Cs3Ga6H12Se4Br [P63mc] by ML-r2SCAN -> lattice contribution to the static dielectric constant 3.19
Ag2Ga2Se3S [C2, monoclinic] by ML-r2SCAN+rVV10 -> transverse speed of sound 1.75 km s⁻¹
BaAu3GaS4 [P4/nmm, tetragonal] by ML-r2SCAN+rVV10 and r2SCAN -> e⁻ polaron eff. mass 0.43 m_e
Ta3Zn10Co9Au12 [P-6m2, hexagonal] by ML-r2SCAN -> elastic constant C11 232 GPa